{"formula": "Hf2YLiN4", "sg": "Cmcm, #63", "xc": "ML-DFT (r2SCAN)", "hole mass [m₀]": 0.82}
{"formula": "Fm-3m SrS(100) on P-3m1 Ge2Sb2Te5(0001)", "xc": "ML-r2SCAN+rVV10 with HSE06 band edges", "valence band step from Ge2Sb2Te5 to SrS [eV]": -0.77}
{"formula": "amorphous As21Se22Te38S19", "xc": "ML-r2SCAN+rVV10", "remark": "a learned potential made the glass", "mass density ρ_m [g/cm3]": 4.68}
{"formula": "Ba3OTe2", "sg": "Pnma", "case": "F on O's site, in the growth that favours it most", "xc": "ML-r2SCAN with HSE06 band edges", "remark": "further charges may be stable", "defect formation energy with E_F halfway between the VBM and CBM [eV]": -0.94}